Crystal, Functional, Remark, Interfacial work of separation [J m-2]
"tetragonal YPO4(110) on NbOs(110) (Pm-3m), lattice match 2", ML-r²SCAN+rVV10, this method failed a lab check, 1.56